{"formula": "Y5PtN4", "sg": "P4/mmm", "xc": "ML-DFT (r2SCAN)", "predicted band gap Eg [eV]": 0.00}